Predictions of a model fitted to DFT for materials that may not exist (not simulated directly)

Q: What does ML-HSE06 give for the (11-23) surface of NaIrO2 (space group R-3m) (from the bulk band edges)?
A: The ionization energy is 4.32 eV.

Q: What does ML-HSE06+SOC give for In0.3125Al0.625Ga0.0625As0.625P0.375/ZnS1−xTex (x = 0.25), coherently strained to (001)-oriented GaAs (remark: this method failed a lab check)?
A: The electron barrier from the first layer into the second is -0.09 eV.

Task: estimate the ML-HSE06+SOC result for Al0.3125Ga0.6875Sb/Al0.125Ga0.875Sb on GaSb(001) (remark: this method failed a lab check).
Answer: hole barrier from the first layer into the second -0.08 eV

Q: What does ML-HSE06 give for the (001) surface of Cs2VO(Ta2O7) (space group P212121) (from the bulk band edges)?
A: The ionization energy is 4.02 eV.

Task: estimate the ML model of a dielectric-dependent hybrid+SOC result for Ba0.5Ca0.5Zr0.75Hf0.25O3/BaTiO3 on La0.5Y0.5ScO3(001) (remark: this method failed a lab check).
Answer: hole barrier from the first layer into the second -0.86 eV

Q: What does ML-r²SCAN give for CaCo2Si2Sc (space group P-43m, no. 215)?
A: The bulk modulus is 95 GPa.

Q: What does ML-r2SCAN+rVV10 give for a Na (100) [Im-3m]/MgSiAs2 (100) [I-42d] junction (remark: this method failed a lab check)?
A: The work of separation is 1.12 J/m².

Q: What does ML-r2SCAN and HSE06 give for ScSr2SbO6 (space group P21/c, no. 14)?
A: The electronic permittivity is 3.72.

Task: estimate the ML-HSE06+SOC result for Zn0.1875Mg0.8125Se/Zn0.75Cd0.25S0.4375Te0.5625 on Zn0.25Cd0.75Se(001) (remark: this method failed a lab check).
Answer: hole barrier from the first layer into the second -1.18 eV

Task: estimate the ML-r2SCAN+U+rVV10 result for the (010) face of MnCs3O4 (space group Imm2, no. 44).
Answer: ionization energy 2.67 eV

Task: estimate the ML-r2SCAN+rVV10 with HSE06 band edges result for TiAl3 (001) [I4/mmm] deposited on ZnGa2O4 (100) [Fd-3m] (remark: this method failed a lab check).
Answer: electron barrier 0.49 eV

Q: What does ML-HSE06 give for SbAsSeS2 (space group Pnma, no. 62)?
A: The estimated band gap is 1.43 eV.

Task: estimate the ML-r²SCAN result for the (111) face of SnAlGaInAu2 (space group P-4m2, no. 115).
Answer: work function 4.37 eV

Q: What does an ML model of the study of adsorption in HSE06+D4 (starting from r2SCAN+rVV10's structures) give for the (113) face of Pt2Hf (space group P4/mmm, no. 123)?
A: The adsorption energy of O by HSE06+D4 is -1.05 eV.

Task: estimate the ML-r2SCAN and r2SCAN+rVV10 result for As6H32C3S2 (space group R3, no. 146).
Answer: static dielectric constant 4.29

Task: estimate the ML-r2SCAN+rVV10 result for Al2O3-doped Ta2O5 glass (9 mol% Al2O3) (remark: a learned potential made the glass).
Answer: density 7.19 g/cm³